Machine-learning estimates, not calculations

We ran ML-HSE on a complex of an O-on-Hf antisite defect and an I-on-O substitution (O_Hf–I_O) in orthorhombic HfO2 (hafnium oxide) (space group Pca21, orthorhombic) and found that its binding energy of the complex for I_O• + O_Hf′ → (I_O-O_Hf)× (energy cost of separating the pair) is 2.63 eV. We ran ML-predicted HSE on a complex of interstitial Na and a P-on-O substitution (Na_i–P_O) in α-quartz SiO2 (space group P3221, trigonal) and found that its binding energy of the complex for P_O× + Na_i• → (P_O-Na_i)• (energy cost of separating the pair) is 0.26 eV.